Estimates, from a fitted model

Columns: ML-estimated elastic constant C33 [gigapascals]; ML-estimated tensile modulus [GPa]; ML-estimated melting temperature [K]; ML-estimated Debye θ [K]
SrLaBrOF2: 85 88 1613 300
CaIF: 20.7 36.2 1148 210
GdIrO3: 286 189 2006 360
MoO: 472 254 1887 490
RbMnCl3: 56 29.6 893 220
CdZn2: 66 84 630 270
Mg0.95Mn0.05O2H2: 49.8 87 990 570
DyFe2Se2C: 122 109 1461 270
LuNi2B2Te: 197 157 1685 320
Ti0.9Al1.1: 180 181 1705 540
Cu2Ge0.98Si0.02O4: 96 132 1412 430
RhAsO4: 196 164 1271 450
Al0.5Sc0.5N: 287 281 2411 770
GaVO4: 173 144 1305 510
Si0.9Zr2.1N4: 401 258 2322 590
Ta5B3: 487 470 3255 480
LaZn3H3F6: 72 53 675 300
HoNi2Au2C: 249 135 1471 240
Sn3Co4: 245 172 1291 340
Cs8GeO6: 46.8 22.6 887 140
SeO: 80 27.5 496 190
Li2Au [P6/mmm]: 72 46.1 960 210
InSbO4: 374 229 1873 500
Mg0.0538Zn0.0022Hf0.056Al0.888N: 335 272 2369 810